Surrogate-model predictions

1. CdTe in F-43m, migration of interstitial Ru, zinc-blende, charge +2: ML-r2SCAN activation energy for migration 0.84 eV
2. SnO2 in P42/mnm, Mo migration by the interstitial mechanism, rutile, charge +6: ML-predicted HSE06 activation energy for migration 1.37 eV
3. Si3N4 in P63/m, migration of interstitial C, β-phase, charge 0: surrogate HSE06 migration barrier 1.14 eV
4. GaN, 0 state of interstitial Ge atoms, wurtzite: ML-predicted r2SCAN migration barrier 1.2 eV
5. ZnTe in F-43m, In migration by the interstitial mechanism, zinc-blende, charge +1: ML-predicted r2SCAN migration enthalpy 0.95 eV
6. Al2O3 in C2/m, Nb migration by the interstitial mechanism, θ-phase, charge +1: estimated HSE06 migration barrier 0.85 eV
7. ZrSiO4, Zn interstitial in charge state +2, zircon-type: ML-r2SCAN activation energy for migration 0.12 eV
8. Y3Al5O12, interstitially diffusing Pd in the +2 charge state, garnet: estimated r2SCAN migration energy 0.97 eV
9. zinc-blende ZnSe, La interstitial [+3]: estimated r2SCAN kinetic barrier to long-range diffusion 1.33 eV
10. LaAlO3, interstitial N in the -3 charge state, rhombohedral: ML-predicted r2SCAN migration barrier 1.75 eV
11. AlN in P63mc, interstitial Pd diffusion, wurtzite, charge +2: ML-predicted r2SCAN migration barrier 1.74 eV
12. AlAs in F-43m, interstitial Au atoms in charge state -1, zinc-blende: estimated r2SCAN migration barrier 0.71 eV
13. BAs, interstitial Zr atom with charge +1, zinc-blende: ML-HSE06 rate-limiting migration barrier 3.05 eV
14. litharge-type SnO, Ta interstitial [+5]: surrogate r2SCAN migration barrier 1.44 eV
15. ZrO2 in P42/nmc, migration of interstitial Ga, tetragonal, charge +3: ML-predicted HSE06 rate-limiting migration barrier 1.93 eV
16. CaF2, mobile interstitial Br [+3], fluorite-type: ML-estimated HSE06 energy barrier for diffusion (excluding formation) 2.01 eV
17. GaAs in F-43m, migration of interstitial aluminum, zinc-blende, charge -1: estimated r2SCAN migration barrier 1.12 eV
18. rock-salt TaC, O_Ta–V_Ta pair: ML-estimated r2SCAN kinetic barrier to long-range diffusion 5.37 eV
19. WS2 in P63/mmc, interstitial Ta diffusion, bulk 2H, charge +2: ML-estimated r2SCAN migration barrier 1.59 eV
20. C, Ni_int with charge +2, diamond-cubic: ML-estimated r2SCAN migration enthalpy 1.05 eV
21. WC-type TaN, Cu_N–V_N complex: estimated r2SCAN migration energy 4.59 eV
22. LiTaO3 in R3c, migration of interstitial Si, rhombohedral, charge 0: estimated HSE06 energy barrier for diffusion (excluding formation) 0.94 eV
23. Si in Fd-3m, interstitial La with charge +1, diamond-cubic: ML-estimated r2SCAN migration barrier 1.42 eV
24. GaSb, Mn atom at an interstitial site carrying total charge +2, zinc-blende: ML-r2SCAN migration barrier 0.57 eV
25. SiGe in F-43m, C migration by the interstitial mechanism, ordered zinc-blende, charge -2: ML-estimated r2SCAN migration barrier 0.84 eV
26. SiO2 in P3221, Cr migration by the interstitial mechanism, α-quartz, charge +3: surrogate HSE06 long-range migration barrier 0.52 eV
27. MoS2 in P63/mmc, beryllium migration by the interstitial mechanism, bulk 2H, charge 0: estimated r2SCAN long-range migration barrier 0.96 eV
28. TiC, substitutional Ge on the Ti sublattice diffusing with a Ti vacancy, rock-salt: ML-estimated r2SCAN rate-limiting migration barrier 4.87 eV
29. monoclinic HfO2, interstitial W atoms in the 0 charge state: estimated r2SCAN migration enthalpy 2.83 eV
30. Si2N2O, As on N moving with a neighbouring V_N carrying total charge +3, orthorhombic: ML-predicted r2SCAN migration enthalpy 3.67 eV
31. GaP, +2 state of Ni on interstitial sites, zinc-blende: ML-estimated HSE06 long-range migration barrier 0.97 eV
32. crystalline InGaZnO4, with Ga and Zn ordered in rows, P_int, q = -1: ML-predicted r2SCAN long-range migration barrier 1.04 eV